These calculated values have been blurred a little, so none is exact

[approximate HSE06] 3C-GaP, single Mg atom replacing Ga with a vacant Ga site as its nearest neighbour (remark: Mg_Ga–v_Ga can rearrange into a lower defect; v_Ga can rearrange into a lower defect): binding energy (positive if they attract) (Mg_Ga(-1) + v_Ga(-3) → Mg_Ga–v_Ga(-4)) = -1.08 eV
[approximate HSE06] 2H-WSe2 [P63/mmc], nearest-neighbor pair of a Re atom occupying a W site and substitutional P on the Se sublattice (remark: the donor level of Re_W is probably too deep): Fermi-level-dependent binding energy at mid-gap = 0.55 eV
[approximate HSE06] monoclinic ZrO2, strontium atom occupying a zirconium site paired with an extra, interstitial hydrogen atom (remark: the host may rearrange around Sr_Zr–H_i(+1); the host may rearrange around Sr_Zr(0)): binding energy (positive if they attract) (Sr_Zr(0) + H_i(+1) → Sr_Zr–H_i(+1)) = 0.33 eV
[approximate HSE06] silicon, Ga substituting for Si next to a Cr interstitial: binding energy (positive if they attract) (Ga_Si(-1) + Cr_i(+1) + h⁺ → Ga_Si–Cr_i(+1)) = 0.66 eV